Estimates for ideal, clean interfaces

formula & method & remark & interfacial work of separation [J/m2] \\
\hline
CsCl-type HoHg(110)/trigonal La$_{2}$O$_{3}$(0001) interface & ML-r2SCAN+rVV10 & this method failed a lab check: work of separation & 1.43 \\